Calculated results with some random noise added

We ran approximate HSE on the N_O–Sn_Hf pair in baddeleyite-type hafnium oxide (remark: some electrons of N_O–Sn_Hf(-3) may be the host's own) and found that its association energy (energy released on pairing) for Fermi energy at the conduction band edge is -0.45 eV.